compound	method	interfacial energy γ [J/m²]
TaN on GaN(10-10)	ML-r2SCAN meta-GGA	-0.83
HfSi on GaN(000-1)	ML-r2SCAN meta-GGA	0.47
ScRh on GaP(110)	ML-r2SCAN meta-GGA	0.38
Ni2In3 on InGaP2(001)	ML-r2SCAN meta-GGA	0.79